Q: What does ML-r2SCAN give for OsGeSe(010) (Pbca) (from the bulk band edges)?
A: The ionization potential is 5.30 eV.

Q: What does ML-HSE06 give for the (010) surface of Sr3Mo2O2(PO4)4 (P-1) (from the bulk band edges)?
A: The ionization potential is 6.05 eV.

Q: What does ML-HSE06 give for the (011) facet of potassium hexachloromolybdate(III) (K$_{3}$MoCl$_{6}$) (P2$_{1}$/c) (from the bulk band edges)?
A: The ionization potential is 5.85 eV.

Q: What does ML-HSE06 give for Ag$_{2}$HgSiSe$_{2}$Te$_{2}$(100) (C2) (from the bulk band edges)?
A: The ionization potential is 5.17 eV.

Q: What does ML-r2SCAN give for a rhombohedral CsErSe2(0001) slab (R-3m, rhombohedral) (from the bulk band edges) (remark: 4f levels left out)?
A: The ionization potential is 1.72 eV.

Task: estimate the ML-r2SCAN result for C$_{24}$H$_{8}$O$_{6}$(100) (P2$_{1}$/c) (from the bulk band edges).
Answer: ionization potential 5.43 eV

Q: What does ML-HSE06 give for AlTiSe$_{3}$(001) (P2$_{1}$/m) (from the bulk band edges)?
A: The ionization potential is 5.79 eV.

Q: What does ML-r2SCAN give for Ag$_{2}$In$_{2}$Se$_{3}$S(110) (C2) (from the bulk band edges)?
A: The ionization potential is 5.70 eV.

Task: estimate the ML-r2SCAN result for Al$_{4}$As$_{3}$P(210) (P-43m) (from the bulk band edges).
Answer: ionization potential 5.61 eV

Q: What does ML-HSE06 give for the (120) facet of cesium metavanadate (CsVO$_{3}$) (Pbcm) (from the bulk band edges)?
A: The ionization potential is 8.12 eV.

Task: estimate the ML-HSE06 result for LiCuNiF$_{6}$(001) (C2/c) (from the bulk band edges).
Answer: ionization potential 9.64 eV

Task: estimate the ML-r2SCAN result for the (0001) facet of copper germanate (CuGeO$_{3}$) (P-31m) (from the bulk band edges).
Answer: ionization potential 6.62 eV

Task: estimate the ML-HSE06 result for the (110) surface of Na2NpGeO6 (C2221) (from the bulk band edges).
Answer: ionization potential 6.86 eV

Q: What does ML-r2SCAN give for the (100) surface of Ra(OH)Cl (Pnma) (from the bulk band edges)?
A: The ionization potential is 6.20 eV.

Q: What does ML-r2SCAN give for Sc$_{2}$Si$_{3}$O$_{9}$(001) (P-1) (from the bulk band edges)?
A: The ionization potential is 7.93 eV.

Task: estimate the ML-HSE06 result for the (110) facet of manganese(II) oxide (MnO) (P4$_{2}$/mnm) (from the bulk band edges).
Answer: ionization potential 5.28 eV

Task: estimate the ML-HSE06 result for the (101) surface of ZrAs2F6 (P21/c) (from the bulk band edges).
Answer: ionization potential 7.33 eV

Task: estimate the ML-HSE06 result for Ba$_{2}$Zr$_{7}$S$_{16}$(0001) (R-3) (from the bulk band edges).
Answer: ionization potential 5.16 eV

Task: estimate the ML-r2SCAN result for CuNbO$_{3}$(010) (P2$_{1}$/c) (from the bulk band edges).
Answer: ionization potential 5.50 eV

Q: What does ML-HSE06 give for C$_{8}$H$_{18}$S$_{2}$Te(20-1) (C2/c) (from the bulk band edges)?
A: The ionization potential is 4.93 eV.

Task: estimate the ML-r²SCAN+rVV10 result for C$_{7}$H$_{7}$N$_{2}$NdO$_{8}$(11-2) (P-1) (from the bulk band edges) (remark: 4f levels left out).
Answer: ionization potential 6.69 eV

Q: What does ML-r2SCAN give for K$_{2}$NaInO$_{3}$(100) (P2$_{1}$/c) (from the bulk band edges)?
A: The ionization potential is 3.59 eV.

Task: estimate the ML-r2SCAN result for CsRbNpO$_{4}$(100) (I4mm) (from the bulk band edges).
Answer: ionization potential 3.41 eV

Task: estimate the ML-HSE06 result for the (10-1) surface of HoCd2NbO6 (P21) (from the bulk band edges) (remark: 4f levels left out).
Answer: ionization potential 7.33 eV

Q: What does ML-HSE06 give for a rhombohedral Ba3LaGaS6(10-11) slab (R-3c, rhombohedral) (from the bulk band edges)?
A: The ionization potential is 5.74 eV.

Q: What does ML-r2SCAN give for SrRh$_{2}$O$_{4}$(110) (Fd-3m) (from the bulk band edges)?
A: The ionization potential is 3.92 eV.

Q: What does ML-r2SCAN give for La$_{2}$PtO$_{2}$(001) (I4/mmm) (from the bulk band edges)?
A: The ionization potential is 4.89 eV.

Q: What does ML-HSE06 give for Re$_{3}$HS$_{4}$(401) (C2/m) (from the bulk band edges)?
A: The ionization potential is 5.93 eV.

Q: What does ML-r²SCAN+rVV10 give for C$_{4}$H$_{11}$N$_{9}$O$_{8}$(010) (P-1) (from the bulk band edges)?
A: The ionization potential is 6.61 eV.

Q: What does ML-HSE06 give for C$_{6}$H$_{12}$Cl$_{2}$CaSe$_{2}$(130) (Cmc2$_{1}$) (from the bulk band edges)?
A: The ionization potential is 5.98 eV.

Q: What does ML-r²SCAN+U give for α-gallium fluoride(10-14) (from the bulk band edges)?
A: The ionization potential is 11.70 eV.

Q: What does ML-HSE06 give for CsRb$_{5}$Te$_{3}$(010) (Pnma) (from the bulk band edges)?
A: The ionization potential is 3.48 eV.